Formula  Space group  System  Method  Remark  Result
VPt3  Pm-3m  Pt–V antisite pair, charge: 0  ML-r2SCAN meta-GGA  -  antisite pair formation energy (nearby sites) 1.06 eV
Cs3NaSb2O8  C2/m  -  ML-r2SCAN meta-GGA  -  electron effective mass 2.18 m₀
In0.4375Ga0.5625As0.625P0.375/In0.0625Al0.9375P heterostructure on GaAs(001)  -  -  ML-HSE06 + spin-orbit coupling  this method failed a lab check  CBO (In0.0625Al0.9375P − In0.4375Ga0.5625As0.625P0.375) -0.10 eV
TaSb3O8  Pc  -  ML-r2SCAN meta-GGA  -  electron effective mass 0.91 m₀
Ag2TiGeO5  P-4n2  neutral Ge vacancy, Ge-rich  ML-r2SCAN meta-GGA  -  E_form 7.88 eV
Nb2CS2 contact to 1L-PtSe2  -  -  ML-r2SCAN+rVV10 with HSE06 band edges  this method failed a lab check  electron Schottky barrier 1.39 eV
Sc6Ga3Cu4Pd18  P2_1/m  -  ML-r2SCAN meta-GGA  -  predicted band gap Eg 0.00 eV
amorphous Zn35Ge28W25Ga12 oxide  -  -  ML-r2SCAN+rVV10  a learned potential made the glass  mass density (ρ) 5.33 g/cm³
MgP4  C2/m  P on Mg's site  ML-r2SCAN with HSE06 band edges  further charges may be stable  (1+/0) donor level above the valence band 0.88 eV
Rb4ZnW3O12 (-111)  P-1  -  ML-r2SCAN meta-GGA  -  surface energy γ 0.23 J/m²
BaZnMo2O8  P-3m1  -  ML-HSE06 hybrid DFT  -  ε_inf 3.09
La2Y6MgSc3Cu6  P4/mmm  -  ML-r2SCAN meta-GGA  -  E_form -0.14 eV per atom
orthorhombic HfSi(110)/triclinic HfZrO4(110) [baddeleyite (110)] interface  -  -  ML-r2SCAN+rVV10 with HSE06 band edges  this method failed a lab check  electron Schottky barrier 1.25 eV
β-AlGaO3/β-Al0.75In0.25GaO3 heterostructure on β-Al1.25In0.25Ga0.5O3(−201)  -  -  an ML model of a dielectric-dependent hybrid + spin-orbit coupling  this method failed a lab check  CBO (β-Al0.75In0.25GaO3 − β-AlGaO3) -0.33 eV
In0.6875Al0.3125P/MgS0.0625Se0.375Te0.5625 heterostructure on In0.54Al0.46As(001)  -  -  ML-HSE06 + spin-orbit coupling  this method failed a lab check  VBO (In0.6875Al0.3125P − MgS0.0625Se0.375Te0.5625) 0.24 eV
a-ZrO2/crystalline Ni3Al interface  -  -  ML-r2SCAN meta-GGA  a learned potential made the glass; this method failed a lab check  effective work function (EWF) 4.25 eV
WMoSe4 (010)  Amm2  from the bulk band edges  ML-r2SCAN+rVV10  -  E_vac − E_VBM 5.17 eV
Tl2ThTe3  C2/m  Tl-on-Th antisite (Tl_Th)  ML-r2SCAN+rVV10 with HSE06 band edges  further charges may be stable  (1+/0) donor level above the valence band 0.01 eV
W(110)/LaGaO3(120) (orthorhombic perovskite structure) interface  -  -  ML-r2SCAN+rVV10 with HSE06 band edges  -  electron Schottky barrier 1.99 eV
Mo2PdAu3  Pmm2  -  ML-r2SCAN meta-GGA  -  bulk modulus B 205 GPa
Cs4HgGa12Sb6P4  I-43m  -  ML-r2SCAN meta-GGA  -  bulk modulus B 52 GPa
amorphous Sb88Al12 oxide  -  -  ML-r2SCAN meta-GGA  a learned potential made the glass  energy of formation (E_form) -1.91 eV per atom
tetragonal ZnF2(100)/rhombohedral KNdTe2(10-11)  -  -  ML-r2SCAN+rVV10 with HSE06 band edges  4f levels left out  VBO (ZnF2 − KNdTe2) -4.51 eV
Mg3CrRh4  P4/mmm  -  ML-r2SCAN meta-GGA  -  bulk modulus B 143 GPa
Zn0.75Cd0.25S0.75Te0.25/In0.5625Ga0.4375P heterostructure on GaAs(001)  -  -  ML-HSE06 + spin-orbit coupling  this method failed a lab check  CBO (In0.5625Ga0.4375P − Zn0.75Cd0.25S0.75Te0.25) 0.09 eV
Rb4Li7AgP4Se16 (210)  Pm  -  ML-r2SCAN+rVV10  -  surface energy γ 0.34 J/m²
Ru  Fm-3m  isolated Sn solute atom  ML-r2SCAN meta-GGA  -  solution enthalpy referenced to the pure solute element 0.51 eV
Sr2PtGe3 (111)  Fmmm  -  ML-r2SCAN meta-GGA  -  surface energy γ 0.76 J/m²
AlSb/Al0.4375Ga0.5625N on GaN(0001)  -  -  ML-HSE06 + spin-orbit coupling  this method failed a lab check  CBO (Al0.4375Ga0.5625N − AlSb) 0.50 eV
TlBaF5  P2_12_12_1  -  ML-r2SCAN meta-GGA  -  r2SCAN-calculated ε_inf 2.74
La5Sn3  P6_3/mcm  -  ML-r2SCAN meta-GGA  -  average linear thermal expansion coefficient at 300 K 10.8 ppm/°C
NiTeO4  P2_12_12  -  ML-r2SCAN meta-GGA  -  r2SCAN-calculated ε_inf 4.75